Rough figures, taken from calculations and perturbed at random

## monoclinic HfO2, 1NN complex of the Y_Hf substitutional defect with Si substituting for Hf
approximate HSE06 results
binding energy (attraction positive) for Si_Hf(+1) + Y_Hf(-1) → Si_Hf–Y_Hf(0): 0.66 eV